Neural-network predictions (not first-principles results):

According to ML-r2SCAN+rVV10, ruthenium(10-10) grown on triclinic HZO(101) [baddeleyite (-101)] (remark: this method failed a lab check) has an ideal work of separation of 1.89 J/m2.

At the ML-r2SCAN+rVV10 level, c-BN(100) grown on silver aluminum selenide (101) (remark: this method failed a lab check) shows an ideal work of separation of 1.19 J/m2.

According to ML-r2SCAN+rVV10, Bi4Se3(0001) grown on silver indium telluride (001) (remark: this method failed a lab check) has an ideal work of separation of 0.26 J/m2.

According to ML-r2SCAN+rVV10, lead(100) grown on zirconium triselenide (001) (remark: this method failed a lab check) has an ideal work of separation of 0.57 J/m2.

According to ML-r2SCAN+rVV10, tantalum dioxide (100) grown on magnesium bromide (0001) (remark: this method failed a lab check) has an ideal work of separation of 0.18 J/m2.

According to ML-r2SCAN+rVV10, YPt3(100) grown on beryllium selenide (110), lattice match 2 (remark: this method failed a lab check) has an ideal work of separation of 1.62 J/m2.

At the ML-r2SCAN+rVV10 level, lead fluoride (110) grown on tin dioxide (100) (remark: this method failed a lab check) shows an ideal work of separation of 0.88 J/m2.

At the ML-r2SCAN+rVV10 level, R-3m NaLuS2(0001) on P63mc ZnS(0001)A [4H polytype] (remark: this method failed a lab check) shows an ideal work of separation of 0.28 J/m2.